Neural-network predictions for real and hypothetical materials:

Calculations on BaDyFe4O7 (P1, #1) with ML-r²SCAN yield a directionally averaged lattice thermal conductivity κl at 300 K for a monoisotopic composition (Peierls–Boltzmann equation, r2SCAN) of 1.80 W/(m·K).
Calculations on Na2ScGaS4 (Pna2_1, #33) (at 300 K) with ML-r²SCAN yield a phonon thermal conductivity of the isotopically pure crystal of 0.99 W/(m·K).
With ML-r2SCAN+rVV10, we obtain for La3Au3Bi4 (I-43d, #220) (at 300 K) a phonon thermal conductivity of the isotopically pure crystal of 1.54 W/(m·K).
Calculations on LiFeSb2O7 (Pnna) (at 300 K) with ML-r2SCAN+U yield a phonon thermal conductivity of the isotopically pure crystal of 5.7 W/(m·K).
With ML-r2SCAN+U, we obtain for Ni2TiO4 (Imma, #74) (at 300 K) a phonon thermal conductivity of the isotopically pure crystal of 11.9 W/(m·K).
Calculations on Tm3Lu5O12 (R-3, #148) (temperature: 300) with ML-r²SCAN yield a directionally averaged lattice thermal conductivity κl at 300 K for a monoisotopic composition (Peierls–Boltzmann equation, r2SCAN) of 12.3 W/(m·K).
With ML-r2SCAN+rVV10, we obtain for NaZn3GaSe5 (P2_13, #198) (temperature: 300) a directionally averaged lattice thermal conductivity κl at 300 K for a monoisotopic composition (Peierls–Boltzmann equation, r2SCAN) of 2.50 W/(m·K).
Calculations on BaSi(AsO4)2 (C2/m, #12) (at 300 K) with ML-r²SCAN yield a phonon thermal conductivity of the isotopically pure crystal of 3.3 W/(m·K).
Calculations on BaMg8ZnO10 (P-1, #2) (at 300 K) with ML-r²SCAN yield a phonon thermal conductivity of the isotopically pure crystal of 4.6 W/(m·K).
Calculations on MgBeGe2Sb4 (I-4, #82) with ML-r²SCAN yield a directionally averaged lattice thermal conductivity κl at 300 K for a monoisotopic composition (Peierls–Boltzmann equation, r2SCAN) of 16.8 W/(m·K).
With ML-r2SCAN+rVV10, we obtain for Ag2HgSiTe4 (I-42m, #121) (at 300 K) a phonon thermal conductivity of the isotopically pure crystal of 0.48 W/(m·K).
With ML-r²SCAN, we obtain for wurtzite-stannite Cu2ZnGeTe4 a directionally averaged lattice thermal conductivity κl at 300 K for a monoisotopic composition (Peierls–Boltzmann equation, r2SCAN) of 7.9 W/(m·K).
With ML-r2SCAN+rVV10, we obtain for Y2S3 (Pnma, #62) a directionally averaged lattice thermal conductivity κl at 300 K for a monoisotopic composition (Peierls–Boltzmann equation, r2SCAN) of 3.5 W/(m·K).
Calculations on Cs2SnGeTe4 (P2_1/c, #14) (temperature: 300) with ML-r2SCAN+rVV10 yield a directionally averaged lattice thermal conductivity κl at 300 K for a monoisotopic composition (Peierls–Boltzmann equation, r2SCAN) of 0.240 W/(m·K).
With ML-r²SCAN, we obtain for Ga8GeSi7O28 (P1, #1) (at 300 K) a phonon thermal conductivity of the isotopically pure crystal of 10.2 W/(m·K).
Calculations on Cd3UO6 (R-3, #148) (at 300 K) with ML-r²SCAN yield a phonon thermal conductivity of the isotopically pure crystal of 3.05 W/(m·K).
Calculations on Fe2CoIr3O9 (P2, #3) (at 300 K) with ML-r2SCAN+U yield a phonon thermal conductivity of the isotopically pure crystal of 12.3 W/(m·K).
With ML-r2SCAN+U, we obtain for ZnMn2O4 (Imma, #74) (at 300 K) a phonon thermal conductivity of the isotopically pure crystal of 13.5 W/(m·K).
Calculations on ordered SrTe0.25S0.75 (P2/c, #13) (at 300 K) with ML-r2SCAN+rVV10 yield a phonon thermal conductivity of the isotopically pure crystal of 4.7 W/(m·K).
With ML-r2SCAN+rVV10, we obtain for KCuS (P6_3/mmc, #194) (temperature: 300) a directionally averaged lattice thermal conductivity κl at 300 K for a monoisotopic composition (Peierls–Boltzmann equation, r2SCAN) of 4.3 W/(m·K).
Calculations on Li3Ge5P6 (I-43m, #217) (at 300 K) with ML-r²SCAN yield a phonon thermal conductivity of the isotopically pure crystal of 1.70 W/(m·K).
Calculations on SrMg2O3 (Immm) with ML-r²SCAN yield a directionally averaged lattice thermal conductivity κl at 300 K for a monoisotopic composition (Peierls–Boltzmann equation, r2SCAN) of 10.7 W/(m·K).
Calculations on CaB2O4 (P21/m) with ML-r²SCAN yield a directionally averaged lattice thermal conductivity κl at 300 K for a monoisotopic composition (Peierls–Boltzmann equation, r2SCAN) of 12.6 W/(m·K).
With ML-r²SCAN, we obtain for GeIrTe (P2_1/c, #14) (at 300 K) a phonon thermal conductivity of the isotopically pure crystal of 20.2 W/(m·K).
Calculations on AcBiC2O7 (Pm, #6) (temperature: 300) with ML-r²SCAN yield a directionally averaged lattice thermal conductivity κl at 300 K for a monoisotopic composition (Peierls–Boltzmann equation, r2SCAN) of 1.11 W/(m·K).
With ML-r²SCAN, we obtain for Na4Ga2S5 (P2_1/c, #14) (at 300 K) a phonon thermal conductivity of the isotopically pure crystal of 0.81 W/(m·K).
Calculations on AgFeP2O7 (P2_1/c, #14) (at 300 K) with ML-r2SCAN+U yield a phonon thermal conductivity of the isotopically pure crystal of 1.54 W/(m·K).
With ML-r2SCAN+U, we obtain for Ba2Mn2O5 (Pbam, #55) (at 300 K) a phonon thermal conductivity of the isotopically pure crystal of 6.1 W/(m·K).
With ML-r²SCAN, we obtain for InWN3 (P2_1, #4) (at 300 K) a phonon thermal conductivity of the isotopically pure crystal of 9.7 W/(m·K).
With ML-r²SCAN, we obtain for Rb2KGdI6 (C2, #5) a directionally averaged lattice thermal conductivity κl at 300 K for a monoisotopic composition (Peierls–Boltzmann equation, r2SCAN) of 0.260 W/(m·K).
With ML-r²SCAN, we obtain for Bi6TeO12 (R-3, #148) (temperature: 300) a directionally averaged lattice thermal conductivity κl at 300 K for a monoisotopic composition (Peierls–Boltzmann equation, r2SCAN) of 2.33 W/(m·K).
With ML-r²SCAN, we obtain for V2Zn4Te10S3 (P-1, #2) (at 300 K) a phonon thermal conductivity of the isotopically pure crystal of 1.63 W/(m·K).